compound  space group  method  result
LaRh₅Sn₂  Immm, #71  ML-r2SCAN  plasma energy ħω_p 3.42 eV
Ca5In9Ga21Sb2P32  P-1  ML-r2SCAN  average linear thermal expansivity at T = 300 K 8.1 ×10⁻⁶ K⁻¹
AuPdY₃  I23, #197  ML-r2SCAN  E_form -0.71 eV atom⁻¹
C₁₂H₁₂Cl₆Ag₂Zr  P2₁/m, #11  ML-r2SCAN+rVV10  hole effective mass 3.8 m0